Output of a DFT surrogate for real and hypothetical materials.

We ran ML-r2SCAN meta-GGA on a neutral vacant O site in manganolangbeinite (K2Mn2(SO4)3) (O-rich) and found that its energy of formation is 2.7 eV. We ran ML-r2SCAN meta-GGA on a neutral vacant O site in Cd2Ga2O5 in Pbca, orthorhombic (O-rich) and found that its energy of formation is 3.5 eV. We ran ML-r²SCAN+rVV10 on a neutral vacant Si site in PdSi4O9N2 in P-1, triclinic (Si-rich) and found that its energy of formation is 11.4 eV. When a neutral vacant Pd site in Pd5SbTe in P4/mmm, tetragonal (Pd-rich) is calculated with ML-r2SCAN meta-GGA, the energy of formation is 0.2 eV. We ran ML-HSE06+D3 on a neutral vacant Te site in Li2YNpTe4 in P2/m, monoclinic (Te-rich) and found that its energy of formation is 3.9 eV. When a neutral vacant Al site in Y3AlBiS7 in P63, hexagonal (Al-rich) is calculated with ML-r2SCAN meta-GGA, the energy of formation is 2.7 eV. When a neutral vacant Sb site in Sr2W2Sb2OF2 in I4/mmm, tetragonal (Sb-rich) is calculated with ML-r2SCAN meta-GGA, the energy of formation is 2.3 eV. When a neutral O vacancy in SnSi7O16 in Pmmm (O-rich) is calculated with ML-HSE06 hybrid DFT, the energy of formation is 4.4 eV. When a neutral vacant O site in Am2Ga4GePdPbO15 in C2, monoclinic (O-rich) is calculated with ML-r2SCAN meta-GGA, the energy of formation is 2.0 eV. When a neutral vacant Br site in Ba4NSe2Br in I4/mmm, tetragonal (Br-rich) is calculated with ML-r²SCAN+rVV10, the energy of formation is 4.3 eV. We ran ML-r2SCAN meta-GGA on a neutral vacant O site in SrLaZnTaO6 in P21, monoclinic (O-rich) and found that its energy of formation is 5.9 eV. We ran ML-r2SCAN meta-GGA on a neutral vacant C site in LaCoC3 in P-1, triclinic (C-rich) and found that its energy of formation is 1.2 eV. We ran ML-r2SCAN meta-GGA on a neutral vacant O site in Gd11Y5O24 in C2, monoclinic (O-rich) and found that its energy of formation is 6.7 eV. When a neutral vacant Se site in AgCdAlSe3 in Cm, monoclinic (Se-rich) is calculated with ML-r²SCAN+rVV10, the energy of formation is 2.1 eV. We ran ML-r2SCAN meta-GGA on a neutral vacant Fe site in Ce3FeCo2Sb6 in C2/m, monoclinic (Fe-rich) and found that its energy of formation is -0.1 eV. When a neutral vacant O site in SrCo2(P2O7)2 in P-1, triclinic (O-rich) is calculated with ML-r²SCAN+U, the energy of formation is 2.1 eV. When a neutral vacant O site in Na2Sr4(O2)5 in P21/c, monoclinic (O-rich) is calculated with ML-r²SCAN+U, the energy of formation is 0.4 eV. We ran ML-r2SCAN meta-GGA on a neutral vacant C site in Ta2C in P-3m1, trigonal (C-rich) and found that its energy of formation is 3.3 eV. When a neutral vacant S site in Cu2GaAlS4 in I-4, tetragonal (S-rich) is calculated with ML-r²SCAN+rVV10, the energy of formation is 3.2 eV. We ran ML-r²SCAN+rVV10 on a neutral vacant Se site in LiLaSe2 in P212121, orthorhombic (Se-rich) and found that its energy of formation is 4.5 eV. When a neutral vacant Mg site in Mg5Bi2Sb8 in I4122, tetragonal (Mg-rich) is calculated with ML-r²SCAN+rVV10, the energy of formation is 2.2 eV. We ran ML-r2SCAN meta-GGA on a neutral Y vacancy in YMg2N2 in P-3m1 (Y-rich) and found that its energy of formation is 2.9 eV. When a neutral vacant S site in NaBa2Sr2SiS4 in P-4, tetragonal (S-rich) is calculated with ML-r2SCAN meta-GGA, the energy of formation is 5.0 eV. We ran ML-r2SCAN meta-GGA on a neutral vacant Ca site in Ca3In5 in Cmcm, orthorhombic (Ca-rich) and found that its energy of formation is 2.1 eV.